Surrogate-model predictions

surrogate r2SCAN run on Cu2O, interstitial C [-2], cuprite finished: diffusion barrier = 1.17 eV
estimated r2SCAN run on ZnTe, La(i) carrying total charge +3, zinc-blende finished: migration barrier = 1.32 eV
ML-HSE06 run on SiGe [F-43m], mobile interstitial Ni with charge +2, ordered zinc-blende finished: diffusion barrier = 0.61 eV
surrogate HSE06 run on α-Al2O3, Te_O with a neighbouring V_O [+2] finished: diffusion barrier = 3.3 eV